Estimates, from a fitted model

Fe4La0.25P12Y0.75, ML-estimated specific resistance: 160 μΩ cm (RT)